Surrogate-model predictions

According to ML-predicted HSE06, Mn occupying one Zr site as a nearest neighbour of Al substituting for Zr in HfZrO4 [Pc] (an ordered alloy) has an energy released by the reaction Al_Zr(-1) + Mn_Zr(-3) → Al_Zr–Mn_Zr(-4) of -0.11 eV. At the estimated HSE06 level, C on O's site next to Sb on Zr's site in monoclinic ZrO2 shows a binding energy of the complex formed via C_O(+4) + Sb_Zr(+1) → C_O–Sb_Zr(+5) of 0.26 eV.